Estimates from a network trained on simulations (not simulated directly):

According to ML-r2SCAN meta-GGA, Cd/amorphous Al2O3, interfacial oxygen 7 nm⁻² (remark: a learned potential made the glass) has an unrelaxed W_sep of 2.86 J m⁻².
According to ML-r2SCAN meta-GGA, RuMo/amorphous SiO2 (remark: a learned potential made the glass) has an unrelaxed W_sep of 1.39 J m⁻².
According to ML-r2SCAN meta-GGA, crystalline Cu3WN4/amorphous ZrO2, interfacial oxygen 7 nm⁻² (remark: a learned potential made the glass) has an unrelaxed W_sep of 2.89 J m⁻².
At the ML-r2SCAN meta-GGA level, MgSc/amorphous Al2O3, interfacial oxygen 4.5 nm⁻² (remark: a learned potential made the glass) shows an unrelaxed W_sep of 2.81 J m⁻².
At the ML-r2SCAN meta-GGA level, crystalline Zr3Cr on amorphous SiO2 (remark: a learned potential made the glass) shows an unrelaxed W_sep of 3.17 J m⁻².
At the ML-r2SCAN meta-GGA level, Os3Pt/amorphous Al2O3 (remark: a learned potential made the glass) shows an unrelaxed W_sep of 1.52 J m⁻².
At the ML-r2SCAN meta-GGA level, crystalline NbTiN2/amorphous HfO2 (remark: a learned potential made the glass) shows an unrelaxed W_sep of 1.86 J m⁻².
According to ML-r2SCAN meta-GGA, ScY on amorphous HfO2 with 7 O/nm² between them (remark: a learned potential made the glass) has an unrelaxed W_sep of 3.67 J m⁻².
According to ML-r2SCAN meta-GGA, crystalline Hf3TaN4 on amorphous HfSiO4 (remark: a learned potential made the glass) has an unrelaxed W_sep of 0.74 J m⁻².
According to ML-r2SCAN meta-GGA, Sb3Pd/amorphous ZrO2 (remark: a learned potential made the glass) has an unrelaxed W_sep of 0.22 J m⁻².
According to ML-r2SCAN meta-GGA, crystalline Bi3Hf/amorphous HfSiO4 (remark: a learned potential made the glass) has an unrelaxed W_sep of 0.60 J m⁻².
At the ML-r2SCAN meta-GGA level, Y on amorphous Al2O3 (remark: a learned potential made the glass) shows an unrelaxed W_sep of 4.11 J m⁻².
According to ML-r2SCAN meta-GGA, crystalline Ta3AlN4/amorphous ZrO2 (remark: a learned potential made the glass) has an unrelaxed W_sep of 2.29 J m⁻².
At the ML-r2SCAN meta-GGA level, Ru3Pt/amorphous Al2O3, interfacial oxygen 2 nm⁻² (remark: a learned potential made the glass) shows an unrelaxed W_sep of 1.58 J m⁻².
At the ML-r2SCAN meta-GGA level, TlNb/amorphous ZrO2 (remark: a learned potential made the glass) shows an unrelaxed W_sep of 0.52 J m⁻².
At the ML-r2SCAN meta-GGA level, crystalline TiWC2 on amorphous HfSiO4 (remark: a learned potential made the glass) shows an unrelaxed W_sep of 0.92 J m⁻².
According to ML-r2SCAN meta-GGA, largely disordered PbW/amorphous ZrO2, interfacial oxygen 7 nm⁻² (remark: a learned potential made the glass) has an unrelaxed W_sep of 2.16 J m⁻².
According to ML-r2SCAN meta-GGA, largely disordered AgRe/amorphous HfSiO4, interfacial oxygen 7 nm⁻² (remark: a learned potential made the glass) has an unrelaxed W_sep of 1.52 J m⁻².
According to ML-r2SCAN meta-GGA, Co3Hf on amorphous HfO2 (remark: a learned potential made the glass) has an unrelaxed W_sep of 3.04 J m⁻².
At the ML-r2SCAN meta-GGA level, crystalline CuZrN2/amorphous SiO2 (remark: a learned potential made the glass) shows an unrelaxed W_sep of 1.24 J m⁻².
At the ML-r2SCAN meta-GGA level, ZrSi3/amorphous HfO2 (remark: a learned potential made the glass) shows an unrelaxed W_sep of 1.70 J m⁻².
According to ML-r2SCAN meta-GGA, AlIn on amorphous SiO2 (remark: a learned potential made the glass) has an unrelaxed W_sep of 0.29 J m⁻².
According to ML-r2SCAN meta-GGA, crystalline Ti3MoN4/amorphous Al2O3, interfacial oxygen 7 nm⁻² (remark: a learned potential made the glass) has an unrelaxed W_sep of 3.71 J m⁻².
At the ML-r2SCAN meta-GGA level, largely disordered BaLa/amorphous HfO2, interfacial oxygen 2 nm⁻² (remark: a learned potential made the glass) shows an unrelaxed W_sep of 3.17 J m⁻².